Compound; Theory; Unrelaxed work of adhesion [J/m²]
1L h-BN supported on HfN(100); ML-r2SCAN+rVV10; 0.5
1L GaSe supported on PtTe; ML-r2SCAN+rVV10; 0.3
monolayer TiS3 on NiSi2(111); ML-r2SCAN+rVV10; 0.6
1L MoS2 supported on Zn(0001); ML-r2SCAN+rVV10; 0.5
1L HfS2 supported on Bi(0001); ML-r2SCAN+rVV10; 0.3
monolayer HfSe2 on Pd(111); ML-r2SCAN+rVV10; 1.2
1L SnS2 supported on HfSiS; ML-r2SCAN+rVV10; 0.2
1L α-In2Se3 (octahedral In down) supported on PtTe2; ML-r2SCAN+rVV10; 0.4
1L MoSe2 supported on ZrTe2; ML-r2SCAN+rVV10; 0.3
1L PdS2 supported on Nb(100); ML-r2SCAN+rVV10; 7.0
1L MoSSe (S side down) supported on Cu3Au(111); ML-r2SCAN+rVV10; 0.8
1L GaTe supported on Rh(110); ML-r2SCAN+rVV10; 1.7
1L ZrS2 supported on Co(0001); ML-r2SCAN+rVV10; 1.4
1L HfSe2 supported on VTe2; ML-r2SCAN+rVV10; 0.3
1L antimonene supported on Sn(101); ML-r2SCAN+rVV10; 0.4
monolayer phosphorene on Os(0001); ML-r2SCAN+rVV10; 3.7